Surrogate-model predictions

[surrogate r2SCAN+rVV10] Pm-3m ErMg(110) on Pnma BaI2(100) (remark: this method failed a lab check: work of separation): ideal work of separation = 0.79 J m-2
[surrogate r2SCAN+rVV10] monoclinic MgV2O6(001)/monoclinic Nb2O5(001) interface: ideal work of separation = 1.18 J m-2
[surrogate r2SCAN+rVV10] rhombohedral SrCN2(01-12)/orthorhombic GeSe(100) interface: ideal work of separation = 0.42 J m-2
[surrogate r2SCAN+rVV10] P63/mmc La(0001) on R-3m Bi2Te2Se(0001) (remark: this method failed a lab check: work of separation): ideal work of separation = 1.82 J m-2